ordered LaGe₁.₅Si₁.₅ (Pmmn); ML-r2SCAN meta-GGA; colour CIELAB (L*): 80.5
In₂Pd (Fm-3m); ML-r2SCAN+rVV10; interband ε2 (1.25 eV): 9.2
Sc3GaC4 (Immm); ML-r2SCAN meta-GGA; states at Fermi level with spin-orbit coupling: 0.227 per eV per atom
TlO₂ (Immm); ML-r2SCAN meta-GGA; daylight through a 10 nm film: 78.1 %
Sc4AgGaMn2 (R-3m), (11-20) surface; ML-r2SCAN meta-GGA; tensile surface stress averaged over directions: 0.88 N/m
Sn₁₅Mg₄Sr₆S₄₀ (C2/m), at 300 kelvin; ML-r2SCAN+rVV10; median speed (heat carriers): 2.21 km/s
Sr8Sn4Se3S9 (P-1); ML-r2SCAN+rVV10; elastic constant (C13): 24 GPa
IrGe (P6₃/mmc); ML-r2SCAN meta-GGA; interband ε2 (0.5 eV): 11.1
Zn₅Pt₅Sr₂ (Pmmm); ML-r2SCAN meta-GGA; elastic constant (C11): 184 GPa
Pb2Sc4N3 (P-3m1); ML-r2SCAN meta-GGA; net magnetic moment: 0.000 μB/atom
Sc₅SiB₂ (I4/mcm); ML-r2SCAN meta-GGA; net magnetic moment: 0.078 μB/atom
IrBa₃N₃ (P6₃/m); ML-r2SCAN meta-GGA; rms Fermi velocity: 2.31 ×10⁵ m/s